- MgH₂(100) (P4₂/mnm) with a MoO₃(100) (Pnma) overlayer: ML-r2SCAN+rVV10 (remark: this method failed a lab check) ideal work of separation 0.89 J/m2
- amorphous In₂O₃-ZnO-SnO₂-Al₂O₃ (28.5 mol% In₂O₃, 27.8 mol% SnO₂ and 10.4 mol% Al₂O₃, balance ZnO): ML-r2SCAN+rVV10 (remark: a learned potential made the glass) Young's modulus (Y) 113 GPa